# Surrogate-model predictions for known or invented materials (not first-principles results)

We ran ML-G0W0 with spin-orbit coupling on Mg4Cd3Mo8S21 (magnesium cadmium molybdenum sulfide) (P2, No. 3) and found that its estimated E_gap is 1.61 eV.
We ran ML-r2SCAN on the (0001) surface of Ba2YbBiO6 (barium ytterbium bismuth oxide) (R-3, No. 148) and found that its ionization energy is 3.93 eV.